Estimates, from a fitted model

# ML-estimated incompressibility [GPa]; ML-estimated thermal conductivity [W/(m K)]; ML-estimated point of fusion [K]; ML-estimated Vickers hardness [GPa]; ML-estimated volume per atom [Å³/atom]
NdBTe3 is 37 1.0 1200 2.1 28.8
TiGeSe4 is 34 1.2 1100 2.4 22.9
Mo3Sb2.15Te4.85 is 52 4.0 1400 3.2 24.8
HgO7Si2Tc is 100 2.7 1400 7.4 12.76
Zn0.92Fe0.08P is 80 5.1 1300 5.9 18.02
LiBaInSi is 36 1.9 1100 3.1 26.7
NaV0.23Fe1.77PS2O12 is 58 3.3 1000 5.8 12.22
NiCo2 is 190 130 1700 1.5 10.99
IrPr2Br9 is 23 0.53 830 0.9 30.7
BeGa2O4 is 210 13 1900 15 9.24
RbNdAs4O12 is 59 2.6 1300 5.1 14.67
Hf3N2 is 220 21 3000 14 13.81
NiHoGe3 is 100 20 1300 4.0 17.67
Sn3Mg5Rb2 is 28 2.1 1000 1.8 30.4
Ti2Y3NO is 120 2.6 1900 6.5 17.71
Zn3Hf4P6C14N20 is 67 4.9 1300 7.3 15.61
RuNiGa is 200 12 1400 5.1 12.75
Ni5Zn8 (I-43m) is 130 68 1100 4.2 12.72
Ga3V3Hf3N2O15 is 130 2.4 1700 9 12.67
Dy0.02SYb0.98 is 71 3.3 2400 3.5 22.7
PtCuP3 is 140 5.4 1200 7.5 16.10
Mn2W (P63/mmc) is 230 11 2000 11 12.74
Fe6GeP4O18 is 110 2.5 1300 6.6 11.52
Mg0.78Fe0.22O is 160 10 2300 9 9.58
Pt0.4Rh1.6 is 270 110 2100 1.0 14.01
CaGa2Sb2 is 50 3.5 1100 3.4 27.3
CZnO2 is 55 3.5 1000 4.0 12.63
LaHO2 is 78 4.0 1500 4.6 13.00
TaZr is 130 18 2200 2.9 20.5
Mn2.43Fe0.47Ca0.12Al1.98Si2.7Ge0.3O12 is 180 3.9 1700 13 9.87
AlCr1.88Mn0.12 is 150 9 1700 4.8 13.04
Yb2C17 is 140 33 2100 24 9.72